# Properties predicted by machine learning

Q: What does ML-r²SCAN give for Cd on AlN(10-10)?
A: The interfacial energy is 1.92 J/m^2.